monoclinic ordered BeGe$_{0.5}$Si$_{0.5}$N$_{2}$ (Pc, monoclinic), silicon-site antimony by an ML model of the study of a defect (r2SCAN, against HSE06's band edges) (remark: further charges may be stable) => mid-gap defect formation energy in the most favourable chemical-potential limit 3.9 eV
PdO2 (Pc) by ML-r2SCAN+rVV10 => formation energy -0.5 eV/atom
AlHf in contact with a-SiO$_{2}$ by ML-r²SCAN (remark: a learned potential made the glass; this method failed a lab check) => effective gate work function φ$_{m}$,eff 3.9 eV
CuZn(110) deposited on brookite-structured TiO$_{2}$(110) by ML-r2SCAN+rVV10 with HSE06 band edges => n-type Schottky barrier 0.4 eV
orthorhombic Al$_{5}$Ba$_{3}$(221) surface (Cmcm, orthorhombic) by ML-LDA => γ$_{surf}$ 0.7 J m-2
RuCo on amorphous SiO2 by ML-r²SCAN (remark: a learned potential made the glass) => unrelaxed W$_{ad}$ 0.9 J m-2
cubic Bi$_{3}$In$_{5}$O$_{12}$ (Ia$\bar{3}$d, cubic) by ML-r2SCAN+U => shear elastic modulus 51 GPa
hexagonal CrS$_{6}$Ta$_{3}$ (P6$_{3}$22, hexagonal) by ML-r²SCAN => formation energy -1.3 eV/atom